Learned estimates of DFT results for real and hypothetical materials (not calculations)

ML-DFT-r2SCAN run on Bi1 Eu1 O4 [P2₁/c] finished: low-frequency dielectric constant = 18.5
ML-DFT-r2SCAN run on Ca1 O3 Sn1 [R3c] finished: low-frequency dielectric constant = 13.1